Surrogate-model predictions

## Fm-3m ScSb(100) on I41/a SrZnF4(001)
ML-estimated r2SCAN+rVV10 results
remark: this method failed a lab check: work of separation
ideal work of separation (W_sep): 0.88 J/m2